MgTe (magnesium telluride) (space group R3m, #160), substitutional Al impurity at the Mg site (AlMg) by ML-DFT-HSE06 (remark: further charges may be stable) → transition level above valence band (+1/0) 2.85 eV
InZnMgCuSe4 (space group I-4, #82), carriers: holes by ML-HSE06 with spin-orbit coupling where it matters, averaged at 300 K, over all directions → mean hole mass in HSE06 0.97 mₑ
ordered Ba0.8Ca0.2 (space group P2/m, #10) by ML-r²SCAN+rVV10 → plasma frequency 1.32 eV
Pd8Ir3Zn9Ba4 (space group P6/mmm, #191) by ML-r²SCAN+rVV10 → shear modulus 36.8 GPa
ScCuSrTe3 (space group Cmcm, #63), Sc vacancy (V_Sc) diffusion, ion charge: 1, path: the easiest by ML-HSE06 on a learned potential's paths → migration barrier 1.53 eV
ZrS2 (space group P-3m1), Ni on Zr's site by ML-r²SCAN+rVV10 with HSE06 band edges (remark: further charges may be stable) → transition level above valence band (0/-1) 0.72 eV
amorphous lanthanum zirconium oxide (La0.84Zr0.16O1.58) by ML-r²SCAN+rVV10 (remark: a learned potential made the glass) → density 6.12 g/cm³
HgMn8Sn7Cl48 (space group Fm-3m) by ML-PBE0 → estimated band gap 1.74 eV
ScPtBi (space group Pm) by ML-r²SCAN, from the Fermi surface → mean plasma frequency 0.98 eV
AgNbO(SeO3)2 (space group Cmcm), neutral O vacancy, O-rich by ML-r²SCAN+rVV10 → defect formation energy 2.36 eV
amorphous Si78La22 oxide by ML-DFT-r2SCAN (remark: a learned potential made the glass) → estimated gap with tail states 4.52 eV
Ce(111) on CaWO4(001) (scheelite structure) by ML-r²SCAN+rVV10 with HSE06 band edges → electron barrier 0.86 eV
ZrOs/3C-SiC(100) stack by ML-DFT-r2SCAN → interface energy 1.64 J/m²
MgCa2P2 (space group P-3m1) by ML-DFT-r2SCAN (remark: without LO-TO splitting) → top optical phonon 308 cm⁻¹
P-3m1 CaO2H2(0001) on C2/c Nb2O5(100) by ML-r²SCAN+rVV10 (remark: this method failed a lab check) → work of separation 0.62 J/m²
ZnFeF5 (space group P21/c), (011) surface, from the bulk band edges by ML-r²SCAN+U → ionization potential 9.61 eV
Ni3As2O8 (space group R-3m), interstitial Cu by ML-r²SCAN with HSE06 band edges (remark: further charges may be stable) → transition level above valence band (0/-1) 3.94 eV
WPt2BiLu3O9 (space group C2/c, #15), (0 1 0) surface plane by ML-DFT-r2SCAN → adsorption energy of O by r2SCAN 1.11 eV
amorphous zirconium yttrium tantalum oxide (Y/(Zr+Y+Ta) = 0.33, Ta/(Zr+Y+Ta) = 0.19) by ML-r²SCAN+rVV10 (remark: a learned potential made the glass) → density 6.05 g/cm³
ordered Ag2Te1.5S1.5 (space group P-4m2, #115), neutral Te monovacancy (VTe), Te-rich conditions by ML-r²SCAN+rVV10 → defect formation energy 0.51 eV
Ru4Ti3As (space group Pmmm, #47), As_Ti + Ti_As antisite pair, charge: 0 by ML-DFT-r2SCAN → energy to exchange two nearby atoms 0.74 eV
amorphous lanthanum phosphorus zinc sodium oxide (P/(La+P+Zn+Na) = 0.21, Zn/(La+P+Zn+Na) = 0.08, Na/(La+P+Zn+Na) = 0.08) by ML-r²SCAN+rVV10 (remark: a learned potential made the glass) → density 5.45 g/cm³
Ca2Sn (space group Fm-3m), (111) surface by ML-DFT-r2SCAN → ionization potential 2.97 eV
type-I clathrate Ge19Sb4I4 by ML-r²SCAN0 (remark: without LO-TO splitting) → top optical phonon 291 cm⁻¹
Cd3YbCa2Ba3P6 (space group R3m, #160) by ML-r²SCAN+rVV10 → energy of formation -1.11 eV per atom
AlTa7Mg11Ca3N22 (space group Pc, #7), temperature: 300 by ML-DFT-r2SCAN → mean lattice thermal conductivity with one isotope of each element at 300 K by the Boltzmann equation in r2SCAN 11.0 W/(m K)
GaPuBaSbO6 (space group Cc, #9) by ML-DFT-r2SCAN → static permittivity 18.7
C16H14BrIn5 (space group P21) by ML-r²SCAN+rVV10 → mean electron mass 1.45 electron masses
amorphous Se-As-Ga (29 at.% As and 25 at.% Ga, balance Se) by ML-r²SCAN+rVV10 (remark: a learned potential made the glass) → Young's modulus 30.4 GPa
Mg2TiZn3 (space group Fd-3m), (100) surface by ML-DFT-r2SCAN → work function 3.93 eV
C6H12Na2O12S2 (space group P1, #1) by ML-r²SCAN+rVV10 → mean electron mass 6.4 electron masses
HfMo2/Si(100) stack, with S segregated at the interface by ML-r²SCAN with HSE06 band edges (remark: this method failed a lab check) → electron barrier 0.32 eV